## melt-quenched amorphous C:H (27 at.% H, 2.086 g/cm3)
ML-r2SCAN+rVV10 results
remark: a learned potential made the glass
formation energy: 0.30 eV/atom

## melt-quenched amorphous germanium gallium zinc tungsten oxide (Ge0.57Ga0.19Zn0.16W0.08O1.825)
ML-r2SCAN+rVV10 results
remark: a learned potential made the glass
formation energy: -1.79 eV/atom

## melt-quenched amorphous zirconium niobium hafnium oxide (Zr0.38Nb0.35Hf0.27O2.175)
ML-r2SCAN+rVV10 results
remark: a learned potential made the glass
formation energy: -3.36 eV/atom

## melt-quenched amorphous ZrHfAlON (14.7 at.% Zr, 12.7 at.% Hf, 11.2 at.% Al, 41.2 at.% O and 20.3 at.% N)
ML-r2SCAN+rVV10 results
remark: a learned potential made the glass
formation energy: -2.86 eV/atom

## melt-quenched amorphous Te-As-Ge (14 at.% As and 12 at.% Ge, balance Te)
ML-r2SCAN+rVV10 results
remark: a learned potential made the glass
formation energy: 0.10 eV/atom

## amorphous Si56Al31B13 oxide
ML-r2SCAN+rVV10 results
remark: a learned potential made the glass
formation energy: -2.95 eV/atom

## melt-quenched amorphous Te-Al-Se-As (23 at.% Al, 18 at.% Se and 12 at.% As, balance Te)
ML-r2SCAN+rVV10 results
remark: a learned potential made the glass
formation energy: -0.28 eV/atom

## melt-quenched amorphous As-Te-Se (38 at.% Te and 16 at.% Se, balance As)
ML-r2SCAN+rVV10 results
remark: a learned potential made the glass
formation energy: 0.08 eV/atom

## melt-quenched amorphous tellurium barium oxide (Te0.88Ba0.12O1.88)
ML-r2SCAN+rVV10 results
remark: a learned potential made the glass
formation energy: -1.31 eV/atom

## melt-quenched amorphous Fe-Ru-Si-O (38 at.% Ru, 5 at.% Si and 4 at.% O, balance Fe, 1.908 g/cm3)
ML-r2SCAN+rVV10 results
remark: a learned potential made the glass
formation energy: 0.17 eV/atom

## melt-quenched amorphous Ge2SbTe
ML-r2SCAN+rVV10 results
remark: a learned potential made the glass
formation energy: 0.12 eV/atom

## melt-quenched amorphous germanium hafnium silicon lanthanum oxide (Ge0.5Hf0.27Si0.18La0.05O1.975)
ML-r2SCAN+rVV10 results
remark: a learned potential made the glass
formation energy: -2.55 eV/atom

## melt-quenched amorphous indium aluminum gallium tin oxide (In0.41Al0.26Ga0.22Sn0.11O1.555)
ML-r2SCAN+rVV10 results
remark: a learned potential made the glass
formation energy: -2.18 eV/atom

## melt-quenched amorphous tungsten hafnium titanium oxide (W0.66Hf0.25Ti0.09O2.66)
ML-r2SCAN+rVV10 results
remark: a learned potential made the glass
formation energy: -2.63 eV/atom

## amorphous Hf oxynitride with 36% N
ML-r2SCAN+rVV10 results
remark: a learned potential made the glass
formation energy: -2.97 eV/atom

## melt-quenched amorphous niobium tantalum germanium oxide (Nb0.69Ta0.25Ge0.06O2.47)
ML-r2SCAN+rVV10 results
remark: a learned potential made the glass
formation energy: -2.82 eV/atom